According to ML-DFT-r2SCAN, tantalum molybdenum sulfide (Ta₃MoS₆) (P6₃22, no. 182) has a ρλ figure of merit along the worst transport axis of 271 ×10⁻¹⁶ Ω m².

According to ML-DFT-r2SCAN, the Sr-Sc-Zn compound SrScZn (Pmmn, no. 59) has a ħω_p (intraband, unscreened) of 2.60 eV.

According to ML-DFT-r2SCAN, Ru2Ir (Immm) has a reflectivity at 633 nm of 71.3 %.

According to ML-DFT-r2SCAN, the Ti-Ta-Au compound TiTa₂Au (P4/nmm, no. 129) has a volume-normalized absorption cross section of a small nanosphere in water (400–700 nm) of 14.7 μm²/μm³.

At the ML-DFT-r2SCAN level, LaY₃V₂P₂O₁₆ (P1, no. 1) (at 300 K) shows a lattice thermal conductivity along the c axis of 2.31 W/mK.

At the ML-DFT-r2SCAN level, niobium manganese silicide (Nb₃Mn₃Si₂) (R32, no. 155) shows a Poisson's ratio (μ) of 0.209.

At the ML-DFT-r2SCAN level, SrFeAsO (P4/nmm) shows a current spin polarization of 18 %.

At the ML-DFT-r2SCAN level, In5Ag4Ga (P4/mmm) shows a ρ·λ of 10.5 ×10⁻¹⁶ Ω m².

At the ML-DFT-r2SCAN level, the Ga-Al compound Ga₆Al₅ (Cm, no. 8) shows a width of the energy range where the principal components of Re ε differ in sign of 0.000 eV.

At the ML-r²SCAN+rVV10 level, NaCdAsCl₆ (I4mm, no. 107) shows a mass per unit volume of 3.03 g/cm³.

At the ML-r²SCAN shifted to the HSE06 gap with spin–orbit coupling level, cesium thallium bismuth bromide (Cs₂TlBiBr₆) (P2₁/c, no. 14) shows a double refraction at long wavelengths of 0.028.

At the ML-DFT-r2SCAN level, Y₃Co₃Cu₂AgGe₆ (Ima2, no. 46) shows a g(EF) of 0.413 per eV per atom.

At the ML-r²SCAN+rVV10 level, rubidium cerium sulfide (Rb₂Ce₂S₅) (Cmce, no. 64) shows an elastic constant C44 of 21.4 GPa.

At the ML-r²SCAN+rVV10 shifted to the HSE06 gap level, Ba₆SrCa₂Sn₃Te₁₂ (P2/m, no. 10) shows an ideal solar cell efficiency for a 0.5 μm thick absorber with direct absorption only of 17.0 %.

At the ML-DFT-r2SCAN level, LaNi2Ag10 (Cmcm) shows a reflectivity at 633 nm of 66.4 %.

According to ML-DFT-r2SCAN, the Fe-Pd-In compound FePd₅In (P4/mmm, no. 123) has a √⟨v_F²⟩ of 6.22 ×10⁵ m/s.

According to ML-r²SCAN+rVV10 with HSE06 band edges, a hexagonal PtSb(101̄0) contact on cubic BP(110) (remark: this method failed a lab check) has a Schottky barrier to the valence band of 0.63 eV.

At the ML-DFT-r2SCAN level, the La-In-Ga compound LaInGa₂ (Cmcm, no. 63) shows an E_coh with spin-orbit coupling of 3.52 eV atom⁻¹.

According to ML-r²SCAN with HSE06's shift, (SiO₂)₀.₅₈₂(Nb₂O₅)₀.₂₈₄(La₂O₃)₀.₁₃₅ glass (remark: a learned potential made the glass; this method failed a lab check) has a refractive index n at λ = 633 nm of 1.870.

According to ML-r²SCAN+rVV10, Bi₃B₄SbPd₄S₁₆ (P2₁, no. 4) has a Ranganathan–Ostoja-Starzewski anisotropy index of 0.98.

At the ML-DFT-r2SCAN level, SrCoZn2Ga (P4/mmm) shows an E_coh of 2.64 eV atom⁻¹.

At the ML-DFT-r2SCAN level, rhenium nitride (Re₂N) (P6₃/mmc, no. 194) shows a transverse acoustic velocity of 3.38 km s⁻¹.

At the ML-DFT-r2SCAN level, As₁₂MoO₃₃ (C2, no. 5) shows a largest thickness-shear coupling k² of 0.6 %.

At the ML-DFT-r2SCAN level, MnCo2Ga4 (P4/mmm) shows a μ0M of 0.005 T.